Ba2MnGe2O7 (space group P-1) was studied in ML-r²SCAN, where its largest local spin moment inside an integration sphere equals 4.06 μ_B.

B3NdCu2O8 (space group P4mm) was studied in ML-r2SCAN+U (remark: 4f moments left out), where its largest local spin moment inside an integration sphere equals 0.71 μ_B.